Machine-learning estimates, not calculations

monoclinic HfO2 (space group P21/c), Re on Hf's site next to interstitial O
functional: ML-HSE
remark: shallow levels aren't counted
trap level Et − Ev (4-/3-): 5.51 eV